Approximate values from a learned model for real and hypothetical materials:

Task: estimate the ML-DFT-r2SCAN result for a single Hf ↔ In site swap in cubic HfInIr2 (#225) (charge: 0).
Answer: close anti-site pair energy 0.43 eV

Task: estimate the ML-r2SCAN+rVV10 result for a single S ↔ Sn site swap in rhombohedral S7SeSn8 (#146) (charge: 0).
Answer: close anti-site pair energy 3.11 eV

Task: estimate the ML-DFT-r2SCAN result for C and Te on each other's sites in La3CTe (Pm-3m) (charge: 0).
Answer: close anti-site pair energy 3.11 eV

Task: estimate the ML-DFT-r2SCAN result for a single Ga ↔ Fe site swap in orthorhombic Fe5GaGe2 (#63) (charge: 0).
Answer: close anti-site pair energy 0.72 eV

Task: estimate the ML-DFT-r2SCAN result for a single Ag ↔ Nd site swap in tetragonal AgNdO4Ti (#129) (charge: 0).
Answer: close anti-site pair energy 1.37 eV

Task: estimate the ML-DFT-r2SCAN result for Ir and Zr on each other's sites in ZrIr2 (P63/mmc) (charge: 0).
Answer: close anti-site pair energy 2.57 eV

Task: estimate the ML-DFT-r2SCAN result for a single Zn ↔ V site swap in hexagonal V5Zn3 (#193) (charge: 0).
Answer: close anti-site pair energy 0.70 eV

Task: estimate the ML-r2SCAN+rVV10 result for a single S ↔ Se site swap in triclinic Bi8S3Se9 (#2) (charge: 0).
Answer: close anti-site pair energy -0.01 eV

Q: What does ML-DFT-r2SCAN give for a single Nb ↔ Pb site swap in cubic Nb3Pb (#223) (charge: 0)?
A: The close anti-site pair energy is 0.45 eV.

Task: estimate the ML-DFT-r2SCAN result for a single Zr ↔ Zn site swap in tetragonal VZn3Zr4 (#123) (charge: 0).
Answer: close anti-site pair energy 1.32 eV

Task: estimate the ML-DFT-r2SCAN result for a single Pd ↔ Ag site swap in orthorhombic AgPd4 (#71) (charge: 0).
Answer: close anti-site pair energy 0.10 eV

Q: What does ML-DFT-r2SCAN give for a single Ru ↔ Pt site swap in orthorhombic PtRu (#51) (charge: 0)?
A: The close anti-site pair energy is 0.12 eV.

Task: estimate the ML-DFT-r2SCAN result for a single Zr ↔ Sn site swap in orthorhombic O4SnZr (#65) (charge: 0).
Answer: close anti-site pair energy -0.08 eV

Q: What does ML-DFT-r2SCAN give for a single B ↔ Sm site swap in orthorhombic B3O6Sm (#29) (charge: 0)?
A: The close anti-site pair energy is 7.17 eV.

Q: What does ML-DFT-r2SCAN give for Ta and Mo on each other's sites in TaW5Mo2 (Pbam) (charge: 0)?
A: The close anti-site pair energy is -0.10 eV.

Q: What does ML-r2SCAN+rVV10 give for a single Ag ↔ Mg site swap in tetragonal Ag3Mg2ScSe7Si (#121) (charge: 0)?
A: The close anti-site pair energy is 0.14 eV.

Task: estimate the ML-r2SCAN+rVV10 result for a single Cr ↔ Y site swap in monoclinic As4Cr2SbY (#11) (charge: 0).
Answer: close anti-site pair energy 1.96 eV

Task: estimate the ML-DFT-r2SCAN result for In and Si on each other's sites in In2Si2O7 (Fd-3m) (charge: 0).
Answer: close anti-site pair energy 3.82 eV

Task: estimate the ML-DFT-r2SCAN result for a single F ↔ O site swap in rhombohedral F3Ge3O4P (#146) (charge: 0).
Answer: close anti-site pair energy 1.18 eV

Q: What does ML-DFT-r2SCAN give for a single Ba ↔ Mg site swap in monoclinic AuBaMg3 (#11) (charge: 0)?
A: The close anti-site pair energy is 1.29 eV.

Task: estimate the ML-DFT-r2SCAN result for a single Ga ↔ Hf site swap in tetragonal GaHf2 (#139) (charge: 0).
Answer: close anti-site pair energy 2.07 eV

Q: What does ML-DFT-r2SCAN give for a single As ↔ Ni site swap in tetragonal AsGe2Ni9 (#123) (charge: 0)?
A: The close anti-site pair energy is 2.16 eV.

Q: What does ML-r2SCAN+rVV10 give for a single Ra ↔ Au site swap in orthorhombic Au2RaS4Sn (#23) (charge: 0)?
A: The close anti-site pair energy is 1.93 eV.

Task: estimate the ML-DFT-r2SCAN result for Sn and Ni on each other's sites in YNi4Sn12 (Im-3) (charge: 0).
Answer: close anti-site pair energy 2.18 eV